formula & symmetry & method & elastic constant (C13) [GPa] \\
\hline
tetragonal Ba5MgPd2 & I4/mcm, #140 & ML-r²SCAN & 13 \\
monoclinic CrLu2MnO6 & P21/c, #14 & ML-r2SCAN+U & 135 \\